# Estimates from a network trained on simulations for possibly hypothetical materials (not first-principles results)

According to ML-DFT-r2SCAN, Ba₆Zn₆Co₆BP in R3̄m, No. 166 has a permittivity at 633 nm (ε2) of 15.1.
According to ML-DFT-r2SCAN, Ba₂ScFe₉ in R3̄m, No. 166 has a permittivity at 633 nm (ε2) of 19.0.
At the ML-DFT-r2SCAN level, Ca₂Pt₃CuSb₄ in P4̄m2, No. 115 shows a permittivity at 633 nm (ε2) of 8.6.
According to ML-DFT-r2SCAN, MgVPd₄ in C2/m, No. 12 has a permittivity at 633 nm (ε2) of 25.6.
According to ML-DFT-r2SCAN, Ba₂LaCr₂Ga₂Si₂Ge₄ in P2/m, No. 10 has a permittivity at 633 nm (ε2) of 20.2.
At the ML-DFT-r2SCAN level, Ca₆Y₃Zn₆PtC in Cmmm, No. 65 shows a permittivity at 633 nm (ε2) of 12.3.
At the ML-DFT-r2SCAN level, LiNiAs in P4/nmm, No. 129 shows a permittivity at 633 nm (ε2) of 6.6.
At the ML-DFT-r2SCAN level, TiNb2Pt in P42/mmc shows a permittivity at 633 nm (ε2) of 36.5.
At the ML-DFT-r2SCAN level, YRuAl in Pnma shows a permittivity at 633 nm (ε2) of 25.0.
According to ML-DFT-r2SCAN, Cs₉ZrNi₂Au₁₃ in Cmmm, No. 65 has a permittivity at 633 nm (ε2) of 8.9.
At the ML-DFT-r2SCAN level, TiFePdGa in F4̄3m, No. 216 shows a permittivity at 633 nm (ε2) of 19.7.
At the ML-DFT-r2SCAN level, Sr3LaMg12Cu8 in P6/mmm shows a permittivity at 633 nm (ε2) of 10.0.
At the ML-DFT-r2SCAN level, Ce₂YP₃ in P6̄2m, No. 189 shows a permittivity at 633 nm (ε2) of 9.4.
At the ML-DFT-r2SCAN level, Sr₂Pt₄ZnIn₃ in P4̄m2, No. 115 shows a permittivity at 633 nm (ε2) of 12.7.
At the ML-DFT-r2SCAN level, YLa₂Ni₄Ga₂ in C2/m, No. 12 shows a permittivity at 633 nm (ε2) of 19.5.
At the ML-DFT-r2SCAN level, Ca₄Mg₇GaGe₂ in Pmm2, No. 25 shows a permittivity at 633 nm (ε2) of 23.2.
According to ML-DFT-r2SCAN, Hf₂Ga₂Ni₃Sn₂ in C2/m, No. 12 has a permittivity at 633 nm (ε2) of 20.4.
According to ML-DFT-r2SCAN, SrTb3Y3Ga4Sn in I4/mmm has a permittivity at 633 nm (ε2) of 20.2.
According to ML-DFT-r2SCAN, PdHfWZn in P4mm, No. 99 has a permittivity at 633 nm (ε2) of 23.0.
At the ML-DFT-r2SCAN level, LuTh₃C₄ in Cm, No. 8 shows a permittivity at 633 nm (ε2) of 12.9.
At the ML-DFT-r2SCAN level, Ca3AlZn3Co3NiW in P1 shows a permittivity at 633 nm (ε2) of 20.2.
At the ML-r2SCAN+rVV10 level, K₂SrAlSe₂ in Pmc2₁, No. 26 shows a permittivity at 633 nm (ε2) of 3.2.
According to ML-DFT-r2SCAN, Ba₂Ga₆Co₂Pd₃RuPt₃ in R3̄m, No. 166 has a permittivity at 633 nm (ε2) of 17.8.
At the ML-DFT-r2SCAN level, Ru5Si4Co in P4/mmm shows a permittivity at 633 nm (ε2) of 14.1.
According to ML-DFT-r2SCAN, HfAu₄Al₃ in R3̄m, No. 166 has a permittivity at 633 nm (ε2) of 25.9.
At the ML-DFT-r2SCAN level, ZrTa₂Ti₂Si₂Au₂Se₂ in Cm, No. 8 shows a permittivity at 633 nm (ε2) of 18.7.
According to ML-DFT-r2SCAN, Sr2Mn3Ga4Al in I-4 has a permittivity at 633 nm (ε2) of 20.6.
At the ML-DFT-r2SCAN level, Sr₃Zr₈InNiPd₃ in P4/nmm, No. 129 shows a permittivity at 633 nm (ε2) of 18.2.
At the ML-DFT-r2SCAN level, ZrBe₂V₅Zn₄Pd in P4/mmm, No. 123 shows a permittivity at 633 nm (ε2) of 27.4.
At the ML-DFT-r2SCAN level, Ba₃AgCu₂ in I4̄2d, No. 122 shows a permittivity at 633 nm (ε2) of 8.9.
According to ML-DFT-r2SCAN, VW5In2 in P-4m2 has a permittivity at 633 nm (ε2) of 28.8.
According to ML-DFT-r2SCAN, Hf₈Zr₄Zn₃N₄ in F4̄3m, No. 216 has a permittivity at 633 nm (ε2) of 19.8.